Surrogate-model predictions

[estimated DFT-HSE06] bixbyite In2O3 in Ia-3, Zn_In–K_i pair: complex binding energy ((Zn_In–K_i)[0] formed from Zn_In[1-] + K_i[1+], energy released on pairing) = 0.78 eV
[ML-estimated DFT-r2SCAN] rutile TiO2, vacancy-mediated Zn diffusion on the Ti sublattice, net charge -6: migration barrier = 1.58 eV
[ML-predicted DFT-HSE06] ordered Hf0.5Zr0.5O2 in Pc, W_Hf–V_Hf pair, ordered arrangement of the alloy atoms (remark: shallow levels aren't counted): (2-/1+) thermodynamic transition level below the conduction band edge = 4.05 eV
[estimated DFT-HSE06] α-quartz SiO2 in P3221, Hf on Si's site next to Y on Si's site (remark: shallow levels aren't counted): (0/1+) thermodynamic transition level above the valence band edge = 1.18 eV
[ML-predicted DFT-HSE06] monoclinic ZrO2 in P21/c, C on O's site next to K on Zr's site: complex binding energy ((C_O–K_Zr)[0] formed from C_O[3+] + K_Zr[3-], energy released on pairing) = 2.99 eV
[surrogate DFT-r2SCAN] GaSb, migration of the O interstitial, doubly negative: migration barrier = 1.54 eV
[estimated DFT-HSE06] C in Fd-3m, S on C's site next to interstitial vanadium (V, which isn't a vacancy) (remark: shallow levels aren't counted): (1-/0) thermodynamic transition level below the conduction band edge = 0.81 eV
[surrogate DFT-HSE06] hexagonal La2O3, C_La–Fe_i pair: complex binding energy (Fermi energy at the conduction band edge, energy released on pairing) = 1.47 eV
[estimated DFT-r2SCAN] bcc Ta, migration of the F interstitial: migration barrier = 0.81 eV
[surrogate DFT-r2SCAN] AlAs, migration of the Ta interstitial, singly positive: migration barrier = 1.82 eV
[surrogate DFT-HSE06] GaAs, C_Ga–Sc_Ga pair: complex binding energy (Fermi energy at mid-gap, energy released on pairing) = 0.2 eV
[ML-DFT-r2SCAN] CdTe, vacancy-mediated Mo diffusion on the Cd sublattice, doubly positive: migration barrier = 1.73 eV
[ML-DFT-HSE06] Cu2O in Pn-3m, C on O's site next to Zr on Cu's site: complex binding energy ((C_O–Zr_Cu)[0] formed from C_O[1-] + Zr_Cu[1+], energy released on pairing) = 1.13 eV
[surrogate DFT-HSE06] β-Si3N4 in P63/m, vacancy of Si next to interstitial Be (remark: shallow levels aren't counted): (4-/3-) thermodynamic transition level above the valence band edge = 5.61 eV
[ML-predicted DFT-HSE06] 4H-SiC in P6_3mc, Cl_C–Fe_i pair (remark: shallow levels aren't counted): (1-/0) thermodynamic transition level above the valence band edge = 2.79 eV
[ML-DFT-HSE06] Si2N2O in Cmc21, C on N's site next to Mg on Si's site (remark: shallow levels aren't counted): (0/1+) thermodynamic transition level above the valence band edge = 1.15 eV
[estimated DFT-HSE06] AlN, La_Al–Li_i pair: complex binding energy ((La_Al–Li_i)[2+] formed from La_Al[1+] + Li_i[1+], energy released on pairing) = -0.04 eV
[ML-estimated DFT-HSE06] Si, Au_Si–Zn_Si pair: complex binding energy (neutral pair from neutral constituents, energy released on pairing) = 1.68 eV
[ML-predicted DFT-HSE06] rhombohedral LaAlO3, migration of the Cr interstitial, net charge 0: migration barrier = 1.61 eV
[estimated DFT-HSE06] α-Al2O3 in R-3c, C_Al–Cu_i pair: complex binding energy (neutral pair from neutral constituents, energy released on pairing) = 5.49 eV
[ML-DFT-r2SCAN] tetragonal SrTiO3, vacancy-mediated Cl diffusion on the O sublattice, singly positive: migration barrier = 2.77 eV
[ML-predicted DFT-HSE06] GaN, Ge_Ga–Nb_Ga pair: complex binding energy ((Ge_Ga–Nb_Ga)[2+] formed from Ge_Ga[1+] + Nb_Ga[1+], energy released on pairing) = -0.38 eV
[ML-DFT-HSE06] rutile SnO2, Be_Sn–Li_Sn pair (remark: shallow levels aren't counted): (4-/3-) thermodynamic transition level above the valence band edge = 2.62 eV
[ML-predicted DFT-HSE06] m-HfO2, Lu_Hf–Mg_Hf pair: complex binding energy ((Lu_Hf–Mg_Hf)[1+] formed from Lu_Hf[0] + Mg_Hf[1+], energy released on pairing) = 0.76 eV
[ML-estimated DFT-HSE06] bromellite (BeO), C_O–Y_Be pair (remark: shallow levels aren't counted): (3+/4+) thermodynamic transition level above the valence band edge = 0.86 eV
[estimated DFT-HSE06] h-BN, Sb_B–Ni_i pair (remark: shallow levels aren't counted): (0/1+) thermodynamic transition level above the valence band edge = 2.53 eV
[ML-DFT-HSE06] 2H-MoS2, N_S–V_Mo pair (remark: shallow levels aren't counted): (3-/2-) thermodynamic transition level above the valence band edge = 1.27 eV
[ML-predicted DFT-HSE06] CaF2 in Fm-3m, C_F–Zn_Ca pair (remark: shallow levels aren't counted): (2-/1-) thermodynamic transition level above the valence band edge = 6.56 eV
[surrogate DFT-HSE06] β-Ga2O3 in C2/m, Cl on O's site next to Te on O's site: complex binding energy ((Cl_O–Te_O)[5+] formed from Cl_O[1+] + Te_O[4+], energy released on pairing) = -0.77 eV
[surrogate DFT-r2SCAN] ZnS in F-43m, Sn migration by the vacancy mechanism, zinc-blende, on Zn's site, paired with a vacancy of Zn, charge -2: migration barrier = 1.59 eV
[estimated DFT-HSE06] MgO, Fe_i–Na_i pair (remark: shallow levels aren't counted): (2+/3+) thermodynamic transition level above the valence band edge = 2.37 eV
[ML-predicted DFT-r2SCAN] fluorite-type CoSi2, vacancy-mediated Sb diffusion on the Si sublattice: migration barrier = 1.99 eV